# Values estimated by a neural network

Crystal; Space group; System; Functional; Remark; Result
NiO₄RaZn₂; P2₁, No. 4; -; ML-r²SCAN; -; mean lattice thermal conductivity with one isotope of each element at 300 K by the Boltzmann equation in r2SCAN 2.26 W/(m K)
Rh₃Zn₄Zr; I4/mmm, No. 139; (100)-oriented surface; ML-r²SCAN; -; work function 4.44 eV
NbO₄P; C2/m, No. 12; -; ML-HSE; -; estimated band gap 1.39 eV
glassy Zr₀.₄₁La₀.₃₇Hf₀.₂₂O₁.₈₁₅; -; -; ML-r²SCAN with HSE06's shift; "a learned potential made the glass; this method failed a lab check"; estimated Tauc gap 5.26 eV
glassy Ta₀.₅₅Ge₀.₃₄Ti₀.₀₆Y₀.₀₅O₂.₂₅; -; -; ML-r²SCAN; a learned potential made the glass; formation energy -2.69 eV/atom
AlSn₁₂V₁₉Zr₂; P-3m1, No. 164; -; ML-r²SCAN; -; plasma frequency 1.53 eV
Mn₄Rh₃Sn; I4/mmm, No. 139; (114)-oriented surface; ML-r²SCAN; -; work function 4.48 eV
Ga₃Tb; Pm-3m, No. 221; -; ML-r²SCAN; -; bulk modulus 74 GPa